Estimates for ideal, clean interfaces

{"compound": "Pt2Ge(10-10) [P-62m] on top of NiAs(10-10) [P6_3/mmc]", "method": "surrogate r²SCAN+rVV10", "work of separation (WoS) [J/m^2]": 2.07}
{"compound": "Ti3AlC2(0001) [P6_3/mmc] on top of Gd2BiO2(001) [I4/mmm]", "method": "surrogate r²SCAN+rVV10", "work of separation (WoS) [J/m^2]": 3.46}
{"compound": "Ca(100) [Fm-3m] on top of WP2(010) [Cmc2_1]", "method": "surrogate r²SCAN+rVV10", "work of separation (WoS) [J/m^2]": 2.24}
{"compound": "Ti2C(110) [Fd-3m] on top of AgAlO2(10-10) [P6_3/mmc]", "method": "surrogate r²SCAN+rVV10", "remark": "this method failed a lab check: work of separation", "work of separation (WoS) [J/m^2]": 2.69}
{"compound": "Ti4O5(001) [I4/m] on top of NdSe(100) [Fm-3m]", "method": "surrogate r²SCAN+rVV10", "work of separation (WoS) [J/m^2]": 1.47}
{"compound": "I4/mmm Bi2O2Se(101) on R-3m CaCN2(01-12)", "method": "surrogate r²SCAN+rVV10", "work of separation (WoS) [J/m^2]": 0.46}
{"compound": "I4/mcm Nb5Ge3(110) on P-3m1 Pr2O2S(0001)", "method": "surrogate r²SCAN+rVV10", "remark": "this method failed a lab check: work of separation", "work of separation (WoS) [J/m^2]": 1.64}
{"compound": "ZnTe(110) [F-43m] on top of InGaAs2(001) [P-4m2] [zincblende (100)]", "method": "surrogate r²SCAN+rVV10", "work of separation (WoS) [J/m^2]": 0.49}
{"compound": "Fd-3m Ag2MoO4(110) on Pm-3m LaAlO3(110)", "method": "surrogate r²SCAN+rVV10", "work of separation (WoS) [J/m^2]": 1.59}
{"compound": "BaF2(110) [Fm-3m] on top of Ba2TiO4(10-1) [P2_1/c]", "method": "surrogate r²SCAN+rVV10", "work of separation (WoS) [J/m^2]": 0.83}
{"compound": "LaP(100) [Fm-3m] on top of TiPtSn(100) [F-43m]", "method": "surrogate r²SCAN+rVV10", "work of separation (WoS) [J/m^2]": 2.13}
{"compound": "Im-3m V(100) on R-3m KLaO2(10-14)", "method": "surrogate r²SCAN+rVV10", "remark": "this method failed a lab check: work of separation", "work of separation (WoS) [J/m^2]": 0.94}
{"compound": "Hf5Si3(10-10) [P6_3/mcm] on top of Re(10-10) [P6_3/mmc]", "method": "surrogate r²SCAN+rVV10", "work of separation (WoS) [J/m^2]": 5.29}
{"compound": "R-3m Ti5Al2C3(0001) on Pm-3m TaIr3(100)", "method": "surrogate r²SCAN+rVV10", "work of separation (WoS) [J/m^2]": 6.21}
{"compound": "HoMg(110) [Pm-3m] on top of Hf3Ge(110) [P4_2/n]", "method": "surrogate r²SCAN+rVV10", "work of separation (WoS) [J/m^2]": 2.7}
{"compound": "YPtSb(110) [F-43m] on top of Be2C(111) [Fm-3m]", "method": "surrogate r²SCAN+rVV10", "work of separation (WoS) [J/m^2]": 0.97}